Estimates, from a fitted model

Columns: ML-estimated formation enthalpy [eV/atom]; ML-estimated shear modulus [GPa]; ML-estimated bulk modulus [gigapascals]
GeCl2 (germanous chloride): -0.91 9.1 19.2
K3LaBr6: -2.14 6.7 14.3
Ba5ZnO6: -2.70 34.7 81
Ba3Sc2O5S: -3.34 46.1 91
Sc0.05Zr0.95N0.91: -1.93 157 230
LiLaF4 (P-6): -4.07 32.5 78
K3Au2Br8Cl: -0.99 5.7 13.8
Li10Zn4O9: -1.99 55 88
K11Mn6PdCl25: -1.88 10.0 17.7
Ta2O: -1.38 122 271
PrTi2: -0.01 20.8 62
VH4 (P2_1/c): -0.02 38.2 59
BaBi2O4: -1.80 18.3 26.2
Co9.26Mo3.74: -0.03 110 239
CaNdGaO4: -3.16 62 133
KDyF4: -4.00 25.9 56